orthorhombic ScPd5Sb in Cmcm by ML-r2SCAN -> bulk elastic modulus 148 GPa
orthorhombic La4HfMn3Zn2GeO18 in Pbca by ML-r2SCAN -> bulk elastic modulus 174 GPa
orthorhombic Nd3Zn2Ag4Sn2 in Immm by ML-r2SCAN -> bulk elastic modulus 75 GPa
monoclinic Zr2CoRhSb2 in Pm by ML-r2SCAN -> bulk elastic modulus 144 GPa
orthorhombic Mg8CdPd5Rh3Au15 in Pbam by ML-r2SCAN -> bulk elastic modulus 137 GPa
orthorhombic Ca2CuAl2 in Immm by ML-r2SCAN -> bulk elastic modulus 50.5 GPa
orthorhombic SrSmAu4 in Immm by ML-r2SCAN -> bulk elastic modulus 74 GPa
Ba5Pd4Cu4 in R-3m by ML-r²SCAN+rVV10 -> bulk elastic modulus 32.5 GPa